Estimated by a model fitted to DFT

crystal, symmetry, case, functional, binding energy (positive if they attract) (C_O(0) + vanadium_i(+2) → C_O–vanadium_i(+2)) [eV]
Si2N2O, Cmc21, "C on O's site next to interstitial vanadium (V, which isn't a vacancy)", ML-predicted HSE06, 2.28